These calculated values have been blurred a little, so none is exact

approximate HSE06 gives a strontium–nitrogen defect pair (Sr$_\text{Hf}$–N$_\text{O}$) in hafnia (Pca2$_{1}$, no. 29) an association energy ((N$_\text{O}$–Sr$_\text{Hf}$)$^{0}$ from N$_\text{O}^{2+}$ + Sr$_\text{Hf}^{2-}$, energy released on pairing) of 1.32 eV.